Machine-learning estimates, not calculations

## Pbcn BiVO4(010) on Fm-3m NaF(100)
surrogate r2SCAN+rVV10 results
ideal work of separation: 0.3 J/m^2

## film of F-43m AlSb(100) on R-3m CuRhO$_2$(01-12)
surrogate r2SCAN+rVV10 results
ideal work of separation: 2 J/m^2

## film of Fm-3m LaSb(100) on P-3m1 HfSe$_2$(0001)
surrogate r2SCAN+rVV10 results
remark: this method failed a lab check: work of separation
ideal work of separation: 0.5 J/m^2

## Pm-3m MgPd(110) on Amm2 BaTiO3(100)
surrogate r2SCAN+rVV10 results
remark: this method failed a lab check: work of separation
ideal work of separation: 1.3 J/m^2